Estimated by a model fitted to DFT

Compound & Functional & Remark & Work of separation [J/m²] \\
\hline
TaN-ended ditantalum nitride (11$\bar{2}$1)–aluminum(001) interface & surrogate r2SCAN+rVV10 & this method has passed no lab check, and failed one on pairs that react & 3.08 \\
hexagonal hafnium(0001)/orthorhombic nickel diantimonide (110) interface & surrogate r2SCAN+rVV10 & - & 3.44 \\
cubic gallium phosphide (100)/cubic beryllium telluride (100) interface & surrogate r2SCAN+rVV10 & - & 1.5 \\
cubic niobium(111)/trigonal lanthanum oxysulfide (0001) interface & surrogate r2SCAN+rVV10 & this method failed a lab check: work of separation & 1.81 \\
orthorhombic yttrium scandate (001)/tetragonal manganese(II) fluoride (100) interface & surrogate r2SCAN+rVV10 & - & 1.76 \\
cubic nickel(100)/cubic lanthanum bismuthide (100) interface & surrogate r2SCAN+rVV10 & - & 2.35 \\
hexagonal Ti$_2$GaC(10$\bar{1}$0)/orthorhombic yttrium monosilicide (111) interface & surrogate r2SCAN+rVV10 & - & 1.58 \\
hexagonal gallium nitride (10$\bar{1}$0)/tetragonal magnesium silicon arsenide (100) interface & surrogate r2SCAN+rVV10 & - & 1.76 \\
hexagonal AlTi$_4$N$_3$(0001)/cubic TiIr$_3$(110) interface & surrogate r2SCAN+rVV10 & - & 5.89 \\
hexagonal Ti$_2$GaN(0001)/cubic LiGa(111) interface & surrogate r2SCAN+rVV10 & - & 2.47 \\
Pmmn Cu3Al(001) on Fm-3m Pt(111) & surrogate r2SCAN+rVV10 & - & 4.12 \\
cubic BaNbO$_3$(100)/tantalum nitride (11$\bar{2}$0) (P$\bar{6}$2m) interface & surrogate r2SCAN+rVV10 & - & 2.26 \\
monoclinic tantalum triselenide (10$\bar{2}$)/orthorhombic Pt$_2$Ge$_3$(201) interface & surrogate r2SCAN+rVV10 & - & 0.96 \\
F-43m ZnS(111)B on F-43m GaP(111)B & surrogate r2SCAN+rVV10 & - & 1.26 \\
P3121 IrGe4(10-11) on P213 FeSi(100) & surrogate r2SCAN+rVV10 & this method failed a lab check: work of separation & 2.97 \\
rhombohedral HgIn(11$\bar{2}$0)/hexagonal magnesium(0001) interface & surrogate r2SCAN+rVV10 & - & 1.25 \\
P63/mmc PdTe(10-10) on Fm-3m NaBr(110) & surrogate r2SCAN+rVV10 & this method failed a lab check: work of separation & 0.33 \\
tetragonal Nb$_3$Si$_2$(100)/orthorhombic indium(I) iodide (001) interface & surrogate r2SCAN+rVV10 & this method failed a lab check: work of separation & 1.63 \\
monoclinic gadolinium niobate (110)/rhombohedral KErTe$_2$(10$\bar{1}$4) interface & surrogate r2SCAN+rVV10 & - & 0.79 \\
orthorhombic chrome carbide (001)/orthorhombic BaPd(010) interface & surrogate r2SCAN+rVV10 & - & 1.43 \\
I41md NbAs(001) on F-43m AlAs(100) & surrogate r2SCAN+rVV10 & this method failed a lab check: work of separation & 2.4 \\
hexagonal rhenium(10$\bar{1}$0)/rhombohedral KNdTe$_2$(10$\bar{1}$1) interface & surrogate r2SCAN+rVV10 & this method failed a lab check: work of separation & 1.35 \\
orthorhombic yttrium orthoaluminate (110)/trigonal lead metaantimonate (11$\bar{2}$0) interface & surrogate r2SCAN+rVV10 & - & 2.58 \\
orthorhombic Ta$_5$B$_6$(010)/cubic YbPd(110) interface & surrogate r2SCAN+rVV10 & - & 3.71 \\
R-3m CdCN2(01-12) on P63/mmc BN(0001) & surrogate r2SCAN+rVV10 & - & 0.38 \\
cubic boron nitride (110)/monoclinic lutetium niobate (010) interface & surrogate r2SCAN+rVV10 & - & 1.72 \\
P21/m Pt6Si5(001) on P-3m1 Nd2O2S(0001) & surrogate r2SCAN+rVV10 & this method failed a lab check: work of separation & 1.51 \\
cubic nickel(100)/cubic bismuth iridate (111) interface & surrogate r2SCAN+rVV10 & - & 2.69 \\
Im-3m Cs(110) on I222 Ag2BaSnS4(010) & surrogate r2SCAN+rVV10 & this method failed a lab check: work of separation & 0.96 \\
B-ended scandium diboride (11$\bar{2}$1)–thallium(0001) interface & surrogate r2SCAN+rVV10 & this method has passed no lab check, and failed one on pairs that react & 1.44 \\
tetragonal Hf$_3$Ge$_2$(110)/trigonal tin diselenide (0001) interface & surrogate r2SCAN+rVV10 & this method failed a lab check: work of separation & 3.23 \\
Ti-ended titanium diboride (0001)–platinum(001) interface & surrogate r2SCAN+rVV10 & this method has passed no lab check, and failed one on pairs that react & 7.16 \\